# Properties predicted by machine learning for known or invented materials (not first-principles results)

amorphous Sn60In32Ge8 oxide by ML-DFT (r2SCAN) (remark: a learned potential made the glass) -> static dielectric constant 14.8
a-Si₀.₅₅La₀.₂₉Al₀.₁₆O₁.₇₇₅ by ML-DFT (r2SCAN) (remark: a learned potential made the glass) -> static dielectric constant 9.9
amorphous Sb68Hf32 oxide by ML-DFT (r2SCAN) (remark: a learned potential made the glass) -> static dielectric constant 15.4
a-Si₀.₇₈Ti₀.₂₂O₂ by ML-DFT (r2SCAN) (remark: a learned potential made the glass) -> static dielectric constant 5.24
amorphous silicon boron aluminum oxynitride (B/(Si+B+Al) = 0.21, Al/(Si+B+Al) = 0.11, N/(N+O) = 0.46) by ML-DFT (r2SCAN) (remark: a learned potential made the glass) -> static dielectric constant 5.88
a-N-Si-H (27 at.% Si and 15 at.% H, balance N, 2.864 g/cm3) by ML-DFT (r2SCAN) (remark: a learned potential made the glass) -> static dielectric constant 6.59
a-Hf₀.₆₄Zr₀.₂₉Al₀.₀₇O₁.₉₆₅ by ML-DFT (r2SCAN) (remark: a learned potential made the glass) -> static dielectric constant 20.0
a-Ge₀.₁₁Sb₀.₁Se₀.₇₉ by ML-DFT (r2SCAN) (remark: a learned potential made the glass) -> static dielectric constant 11.2